Neural-network predictions (not simulated directly).

| Crystal | Space group | Functional | Pugh's ductility index (B/G) |
|---|---|---|---|
| Zr3C2N | I4/mmm, no. 139 | ML-r²SCAN | 1.32 |
| Zr3Ir2Ge3 | P-62m, no. 189 | ML-r²SCAN | 2.32 |